According to ML-HSEsol, Hg3SbSeS in P1 has an estimated band gap E_g of 0.5 eV.

At the ML-HSE06 level, Fr2CuCrS4 in Fddd shows an estimated band gap E_g of 0.9 eV.